Neural-network predictions for materials that may not exist

ML-r2SCAN gives the point defect V(S)^{×} in monoclinic AmTeS4 (space group No. 13) (S-rich limit) an E_f of 0.19 eV.

ML-r²SCAN with HSE06 band edges gives TiRh3 on a Si(001) substrate (remark: this method failed a lab check) an electron Schottky barrier of 0.59 eV.

ML-r2SCAN predicts that the (021) surface of Zn7SiN6 (space group C222) has an ionization potential of 4.43 eV.

ML-r2SCAN predicts that NiH on 3C-SiC(001) has an interface energy E_int of 0.38 J/m².

ML-r2SCAN predicts that Y4NiAl3 (space group P4/mmm) has a predicted band gap Eg of 0.00 eV.

ML-r2SCAN predicts that the orthorhombic CoSi3(012) surface (space group No. 59) has an E_vac − EF of 4.85 eV.

ML-r²SCAN with HSE06 band edges predicts that WB on ZnO(10-10) (remark: this method failed a lab check) has an electron Schottky barrier of -0.04 eV.

ML-r²SCAN+U gives tetragonal CrCaSi2O8 (space group No. 119) a predicted band gap Eg of 1.07 eV.

ML-PBEsol with spin–orbit coupling predicts that tetragonal Mg2TiNi62Ir4 (space group No. 139) has a room-temperature resistivity of 12.9 micro-ohm cm.

ML-r2SCAN predicts that trigonal PbZnGeF6 (space group No. 149) (remark: without LO-TO splitting) has a maximum zone-center phonon frequency (no LO-TO splitting) of 441 cm-1.

ML-r2SCAN predicts that monoclinic Sr3MgGa3 (space group No. 12) has an enthalpy of formation of -0.40 eV per atom.

ML-r²SCAN+rVV10 gives tetragonal PaP2S6 (space group No. 84) a predicted band gap Eg of 0.83 eV.